These calculated values have been blurred a little, so none is exact.

In the case of the interface of In0.625Ga0.375P with GaAs0.5P0.5, strained to GaAs (001), the VBM of In0.625Ga0.375P relative to GaAs0.5P0.5 from approximate HSE06+SOC is about 0.0 eV.
Method: approximate r2SCAN+rVV10 with HSE06 band edges; property: CBM of MgO relative to C; structure: a film of B1 MgO(100) on cubic C(111); value: about -0.9 eV.
Approximate HSE06 puts the E_bind (positive if bound) for neutral pair from neutral constituents for the Sn-Hf pair (SnGa–HfGa) in beta-Ga2O3 at -0.21 eV.
For TaRu on β-Ga2O3(-201) (remark: this method failed its lab check), the p-SBH at the approximate r2SCAN with HSE06 band edges level of theory is about 3.91 eV.
In this work, the E(1+/0) - E_VBM for the Sb–vacancy pair (VSi–SbSi) in Si-I at the approximate r2SCAN level is 0.17 eV.
For Re dissolved in Ni at 450 K, the ΔG_seg (bulk → GB) at the approximate r2SCAN level of theory is about -0.1 eV.
If you need the metastable acceptor ionization energy (0/1−) for the vacancy-Mg pair (VGa–MgZn) in GaInO4Zn (P2/m, modeled as an ordered alloy) (remark: the host may rearrange around Mg_Zn–v_Ga(0)), approximate r2SCAN gives 0.66 eV.
Going by approximate r2SCAN, the ΔG_seg (bulk → GB) for O in Pd at 750 K should be -0.85 eV.
With approximate r2SCAN+rVV10 with HSE06 band edges, the VBM of Bi2MoO6 relative to AlP for a film of orthorhombic Bi2MoO6(100) on cubic AlP(100) is about -1.59 eV.
Evaluating the p-SBH for GaAs(110) contacted by Rh (remark: this method failed a lab check: a barrier's change between two contacts on one III–V crystal; this method failed a lab check: a barrier's change between two nitrides or other such compounds on Si or Ge) with approximate r2SCAN with HSE06 band edges gives about 0.36 eV.
Approximate r2SCAN with HSE06 band edges n-SBH for Ge(001) contacted by Pt3Zn (remark: this method failed its lab check): about 0.53 eV.
Next is the Sc-F pair (ScSi–FC) in 4H-CSi (P63mc), where approximate HSE06 puts the E(1+/0) - E_VBM at 1.5 eV.
